Machine-learning estimates, not calculations

estimated HSE06 run on diamond cubic Si in Fd3̄m, #227, substitutional Au dopant adjacent to a Ni interstitial defect (Au_Si–Niᵢ) finished: pair binding energy (Au_Si⁻ + Niᵢ⁰ -> (Au_Si-Niᵢ)⁻, energy cost of separating the pair) = 0.71 eV
ML-estimated HSE06 run on alpha-Al₂O₃ in R3̄c, #167, In incorporated on the Al sublattice adjacent to Nb incorporated on the Al sublattice (In_Al–Nb_Al) (remark: shallow levels aren't counted) finished: (0/-) thermodynamic transition level above the valence band edge = 6.86 eV
ML-predicted HSE06 run on wurtzite GaN in P63mc, Mn on Ga's site next to interstitial Na (remark: shallow levels aren't counted) finished: (+/0) thermodynamic transition level above the valence band edge = 1.14 eV
estimated HSE06 run on 3C-SiC, Hf diffusing interstitially, charge state 0 finished: migration barrier = 1.71 eV
ML-predicted HSE06 run on ordered Hf₀.₅Zr₀.₅O₂ in Pc, #7, Sr incorporated on the Hf sublattice adjacent to a Cu interstitial defect (Sr_Hf–Cuᵢ), an ordered alloy finished: pair binding energy (neutral defects, energy cost of separating the pair) = 5.83 eV
ML-predicted HSE06 run on beta-Ga₂O₃ in C2/m, #12, Cd incorporated on the Ga sublattice adjacent to In incorporated on the Ga sublattice (Cd_Ga–In_Ga) finished: pair binding energy (EF at the CBM, energy cost of separating the pair) = -0.01 eV
surrogate HSE06 run on h-BN, Be incorporated on the B sublattice adjacent to Zr incorporated on the B sublattice (Be_B–Zr_B) finished: pair binding energy (neutral defects, energy cost of separating the pair) = 4.33 eV
ML-estimated HSE06 run on cubic ZnS, F incorporated on the S sublattice adjacent to a Be interstitial defect (F_S–Beᵢ) finished: pair binding energy (neutral defects, energy cost of separating the pair) = 1.43 eV
surrogate r²SCAN run on Co in P63/mmc, N migration by the interstitial mechanism, hcp finished: migration barrier = 1.2 eV
ML-estimated HSE06 run on tetragonal ZrO₂, Mn diffusing interstitially, charge state +4 finished: migration barrier = 2.38 eV
ML-estimated r²SCAN run on tetragonal SnO, C diffusing interstitially, charge state 0 finished: migration barrier = 1.37 eV
estimated HSE06 run on 2H-WSe₂ in P6₃/mmc, #194, Cl incorporated on the Se sublattice adjacent to Hf incorporated on the W sublattice (Cl_Se–Hf_W) (remark: shallow levels aren't counted) finished: (0/-) thermodynamic transition level above the valence band edge = 0.18 eV
ML-predicted HSE06 run on diamond-cubic Ge in Fd3̄m, #227, F interstitial defect adjacent to a K interstitial defect (Fᵢ–Kᵢ) finished: pair binding energy (Fᵢ⁻ + Kᵢ⁺ -> (Fᵢ-Kᵢ)⁰, energy cost of separating the pair) = 0.58 eV
ML-estimated HSE06 run on α-quartz SiO₂ in P3₂21, #154, Li interstitial defect adjacent to an O interstitial (Liᵢ–Oᵢ) finished: pair binding energy (Liᵢ⁺ + Oᵢ⁻ -> (Liᵢ-Oᵢ)⁰, energy cost of separating the pair) = 1.67 eV
ML-HSE06 run on monoclinic HfO₂ in P2₁/c, #14, C incorporated on the Hf sublattice adjacent to F incorporated on the O sublattice (C_Hf–F_O) finished: pair binding energy (C_Hf²⁺ + F_O⁺ -> (C_Hf-F_O)³⁺, energy cost of separating the pair) = 0.38 eV
ML-predicted HSE06 run on antiferrodistortive SrTiO₃, K incorporated on the Sr sublattice adjacent to a Co interstitial defect (K_Sr–Coᵢ) (remark: shallow levels aren't counted) finished: (+/0) thermodynamic transition level above the valence band edge = 2.14 eV
estimated HSE06 run on β-Si₃N₄, Mg incorporated on the Si sublattice adjacent to S incorporated on the N sublattice (Mg_Si–S_N) (remark: shallow levels aren't counted) finished: (0/-) thermodynamic transition level above the valence band edge = 0.99 eV
ML-HSE06 run on zincblende GaAs, Cu interstitial defect adjacent to a Mn interstitial defect (Cuᵢ–Mnᵢ) finished: pair binding energy (EF at midgap, energy cost of separating the pair) = 0.2 eV
estimated r²SCAN run on zincblende ZnSe, vacancy-mediated As diffusion on the Zn sublattice, charge state -1 finished: migration barrier = 1.81 eV
ML-predicted HSE06 run on molybdenite (MoS₂) in P6₃/mmc, #194, Y incorporated on the Mo sublattice adjacent to Zn incorporated on the Mo sublattice (Y_Mo–Zn_Mo) finished: pair binding energy (Y_Mo⁻ + Zn_Mo⁰ -> (Y_Mo-Zn_Mo)⁻, energy cost of separating the pair) = 0.84 eV
ML-estimated r²SCAN run on rocksalt MgO, N diffusing interstitially, charge state +3 finished: migration barrier = 1.33 eV
ML-estimated r²SCAN run on rhombohedral YOF, vacancy-mediated Ti diffusion on the Y sublattice, charge state -2 finished: migration barrier = 3.15 eV
estimated HSE06 run on wurtzite ZnO in P63mc, vacancy of O next to interstitial N finished: pair binding energy (EF at midgap, energy cost of separating the pair) = 2.07 eV
ML-predicted HSE06 run on rutile GeO₂, Cl incorporated on the O sublattice adjacent to Se incorporated on the O sublattice (Cl_O–Se_O) finished: pair binding energy (EF at the CBM, energy cost of separating the pair) = 0.2 eV
ML-HSE06 run on wurtzite AlN, Ag incorporated on the Al sublattice adjacent to Mg incorporated on the Al sublattice (Ag_Al–Mg_Al) (remark: shallow levels aren't counted) finished: (0/-) thermodynamic transition level above the valence band edge = 0.87 eV
ML-predicted r²SCAN run on ordered crystalline InGaZnO₄, P diffusing interstitially, charge state +1 finished: migration barrier = 1.11 eV
surrogate HSE06 run on Si2N2O in Cmc21, Al on Si's site next to W on Si's site finished: pair binding energy (neutral defects, energy cost of separating the pair) = 3.02 eV
ML-HSE06 run on C in Fd-3m, Cd on C's site next to N on C's site finished: pair binding energy (Cd_C⁻ + N_C⁺ -> (Cd_C-N_C)⁰, energy cost of separating the pair) = 3.81 eV
ML-predicted r²SCAN run on zincblende CdTe, vacancy-mediated Hf diffusion on the Cd sublattice, charge state -2 finished: migration barrier = 1.39 eV
ML-r²SCAN run on cuprite Cu₂O, P diffusing interstitially, charge state +5 finished: migration barrier = 1.53 eV
ML-predicted HSE06 run on zinc-blende GaSb in F-43m, C on Sb's site next to Sn on Ga's site finished: pair binding energy (EF at midgap, energy cost of separating the pair) = 0.34 eV
ML-estimated r²SCAN run on zincblende ZnTe, H diffusing interstitially, charge state -1 finished: migration barrier = 0.86 eV